# Output of a DFT surrogate for materials that may not exist

With ML-r2SCAN+U, we obtain for trigonal Mg3CaTi2O8 (space group P-3m1, no. 164) a density of states effective mass of holes of 8 m_0.
With ML-r2SCAN+U, we obtain for triclinic Zr5Nb(PO4)6 (space group P1, no. 1) a density of states effective mass of holes of 12 m_0.
Calculations on Mg2CrNbO6 (space group Fm-3m) with ML-r2SCAN+U yield a density of states effective mass of holes of 5 m_0.
With ML-r2SCAN+rVV10, we obtain for TlLi3HfS4 (space group C2) a density of states effective mass of holes of 1.6 m_0.
With ML-r2SCAN+rVV10, we obtain for triclinic C24H20ClNO3 (space group P1, no. 1) a density of states effective mass of holes of 10 m_0.
Calculations on ScGeAsO5 (space group P-1) with ML-r2SCAN+rVV10 yield a density of states effective mass of holes of 4 m_0.
Calculations on Ni3TiSc2(AsO4)6 (space group R3) with ML-r2SCAN+U yield a density of states effective mass of holes of 10 m_0.
Calculations on NiSeO3 (space group P-1) with ML-r²SCAN yield a density of states effective mass of holes of 6 m_0.
With ML-r2SCAN+rVV10, we obtain for monoclinic Sb2Se2Te (space group C2/m, no. 12) a density of states effective mass of holes of 1.0 m_0.
With ML-r²SCAN, we obtain for monoclinic Ce2SbSe5Br (space group P21/c, no. 14) a density of states effective mass of holes of 17 m_0.
With ML-r2SCAN+U, we obtain for KCoAs3O9 (space group P212121) a density of states effective mass of holes of 14 m_0.
Calculations on Al11O15N (space group P1) with ML-r²SCAN yield a density of states effective mass of holes of 7 m_0.
With ML-r²SCAN, we obtain for Cu2Ga2SSe3 (space group C2) a density of states effective mass of holes of 0.9 m_0.
Calculations on C5H5Br3GaW (space group P21/c) with ML-r2SCAN+rVV10 yield a density of states effective mass of holes of 9 m_0.
Calculations on monoclinic BaMgIrO5 (space group C2/c, no. 15) with ML-r²SCAN yield a density of states effective mass of holes of 6 m_0.
With ML-r²SCAN, we obtain for tetragonal Cs2CuHgF6 (space group I4/mmm, no. 139) a density of states effective mass of holes of 4 m_0.
With ML-r2SCAN+U, we obtain for orthorhombic MgScNbGeO6 (space group Pmmn, no. 59) a density of states effective mass of holes of 4 m_0.
Calculations on monoclinic NbVCo2Sn2 (space group Pm, no. 6) with ML-r²SCAN yield a density of states effective mass of holes of 3.3 m_0.
Calculations on FrCdI3 (space group Pm-3m) with ML-r2SCAN+rVV10 yield a density of states effective mass of holes of 3.7 m_0.
Calculations on Sr2ZrCl8 (space group C2/m) with ML-r2SCAN+rVV10 yield a density of states effective mass of holes of 5 m_0.
With ML-r²SCAN, we obtain for triclinic KNaMoO2F4 (space group P-1, no. 2) a density of states effective mass of holes of 18 m_0.
Calculations on Cs3Sb2Cl9 (space group P-3m1) with ML-r2SCAN+rVV10 yield a density of states effective mass of holes of 1.7 m_0.
With ML-r2SCAN+rVV10, we obtain for BaLaNS3 (space group P-421m) a density of states effective mass of holes of 4 m_0.
With ML-r2SCAN+rVV10, we obtain for triclinic PdC10N2I10Cl2 (space group P-1, no. 2) a density of states effective mass of holes of 5 m_0.
With ML-r2SCAN+rVV10, we obtain for orthorhombic CuN4S4Cl2 (space group Pnma, no. 62) a density of states effective mass of holes of 8 m_0.
With ML-r²SCAN, we obtain for rhombohedral CsTl(SeO4)2 (space group R-3, no. 148) a density of states effective mass of holes of 12 m_0.
Calculations on Sr2BiNpO6 (space group Fm-3m) with ML-r²SCAN yield a density of states effective mass of holes of 3.6 m_0.
With ML-r2SCAN+U, we obtain for triclinic Zr15MgO32 (space group P1, no. 1) a density of states effective mass of holes of 6 m_0.
With ML-r²SCAN, we obtain for orthorhombic RbK2MgF5 (space group Immm, no. 71) a density of states effective mass of holes of 15 m_0.
With ML-r²SCAN, we obtain for hexagonal Dy3ZnCrSe7 (space group P63, no. 173) a density of states effective mass of holes of 1.2 m_0.
Calculations on Ba4Ir3TaO12 (space group R-3m) with ML-r²SCAN yield a density of states effective mass of holes of 3.6 m_0.
Calculations on CdAl2Se4 (space group Fd-3m) with ML-r2SCAN+rVV10 yield a density of states effective mass of holes of 5 m_0.